Rough figures, taken from calculations and perturbed at random

## monoclinic HfO2, Ca_Hf-Nb_Hf pair
approximate HSE06 results
remark: the host may rearrange around Ca_Hf–Nb_Hf(+1); the host may rearrange around Ca_Hf(0)
binding energy (positive if they attract) (Ca_Hf(0) + Nb_Hf(+1) → Ca_Hf–Nb_Hf(+1)): 0.38 eV

## bixbyite In2O3, F on O's site next to Mo on In's site
approximate HSE06 results
binding energy (Fermi level at the conduction band's bottom): -0.65 eV

## α-quartz GeO2 in P3121, F on O's site next to F on O's site
approximate HSE06 results
energy released by the reaction F_O(-1) + F_O(+1) → F_O–F_O(0): 1.55 eV

## zinc-blende SiGe, F at an interstitial site adjacent to an extra O atom between lattice sites, an ordered alloy
approximate HSE06 results
remark: F_i(+1) can rearrange into a lower defect; F_i can rearrange into a lower defect
binding energy (positive if they attract) (F_i(+1) + O_i(0) → F_i–O_i(+1)): 0.75 eV

## wurtzite GaN in P63mc, Cd_Ga-Cd_Ga pair
approximate HSE06 results
binding energy (positive if they attract) (Cd_Ga(-1) + Cd_Ga(0) → Cd_Ga–Cd_Ga(-1)): 0.42 eV

## wurtzite ZnO, Cu on Zn's site next to Si on Zn's site
approximate HSE06 results
binding energy for all-neutral constituents: 0.56 eV

## CuAu-I ordered InGaAs2, Sn occupying one In site as a nearest neighbour of one Te atom in place of a host As atom, an ordered alloy
approximate HSE06 results
binding energy of the +2 complex: -0.51 eV

## 4H-SiC, Mg on Si's site next to Ti on Si's site
approximate HSE06 results
complex binding energy with E_F at the valence band's top: -0.04 eV